Machine-learning estimates, not calculations

* ZnO [P63mc], Ru migration by the interstitial mechanism, wurtzite, charge +4: ML-r2SCAN migration enthalpy 1.57 eV
* α-Al2O3, Sb_Al + V_Al complex in the -1 charge state: ML-estimated r2SCAN migration barrier 2.65 eV
* Ti [P63/mmc], S_Ti with a neighbouring V_Ti, hcp: ML-estimated r2SCAN migration barrier 1.17 eV
* germanium, vacancy-assisted diffusion of substitutional vanadium on Ge sites, q=0: ML-estimated HSE migration barrier 1.44 eV
* LiTaO3, Ar interstitial in charge state 0, rhombohedral: ML-r2SCAN rate-limiting migration barrier 0.91 eV
* InGaZnO4 [P2/m], As migration by the interstitial mechanism, ordered crystalline, charge +1: estimated HSE06 kinetic barrier to long-range diffusion 0.92 eV
* bixbyite Y2O3, P interstitial in the +5 charge state: ML-estimated r2SCAN migration barrier 2.98 eV
* HfO2, interstitial Lu, q = +3, polar orthorhombic: surrogate HSE06 diffusion barrier 2.59 eV
* Ga2O3, Mo atom at an interstitial site carrying total charge 0, β-phase: estimated r2SCAN energy barrier for diffusion (excluding formation) 1.06 eV
* 4H-SiC, +2 state of substitutional Ba on the Si sublattice diffusing with a Si vacancy: surrogate r2SCAN hopping barrier for long-range diffusion 5.34 eV
* In2O3, Sr_int^+2, bixbyite: estimated r2SCAN activation energy for migration 1.78 eV
* litharge-type SnO, vacancy-mediated C_O (V_O partner) [0]: surrogate r2SCAN migration energy 1.53 eV
* ZrO2 [P42/nmc], mobile interstitial As with charge -1, tetragonal: estimated HSE06 migration enthalpy 0.87 eV
* GaAs [F-43m], C in interstitial configuration carrying total charge -2, zinc-blende: ML-HSE06 diffusion barrier 1.12 eV
* ZrSiO4, diffusing Be interstitials with charge +2, zircon-type: estimated r2SCAN hopping barrier for long-range diffusion 0.54 eV
* hexagonal La2O3, P on O moving with a neighbouring V_O in the -1 charge state: ML-predicted r2SCAN rate-limiting migration barrier 2.86 eV
* ZnSe [F-43m], Ni interstitial in the +2 charge state, zinc-blende: ML-predicted r2SCAN energy barrier for diffusion (excluding formation) 0.54 eV
* SiO2, diffusing Te interstitials in the +2 charge state, α-quartz: surrogate HSE06 hopping barrier for long-range diffusion 0.6 eV
* zinc-blende ZnS, +3 state of La in interstitial configuration: estimated HSE06 migration barrier 1.27 eV
* BN [P63/mmc], interstitial K atoms [+1], hexagonal: ML-estimated r2SCAN hopping barrier for long-range diffusion 0.3 eV
* GaSb [F-43m], Au in interstitial configuration with charge +1, zinc-blende: ML-r2SCAN long-range migration barrier 0.32 eV
* GaP [F-43m], Pd_int carrying total charge +1, zinc-blende: ML-predicted r2SCAN kinetic barrier to long-range diffusion 0.38 eV
* garnet Y3Al5O12, interstitial N atom in charge state -3: estimated r2SCAN migration barrier 1.47 eV
* WSe2 [P63/mmc], S atom at an interstitial site, q = +1, bulk 2H: ML-predicted r2SCAN rate-limiting migration barrier 0.99 eV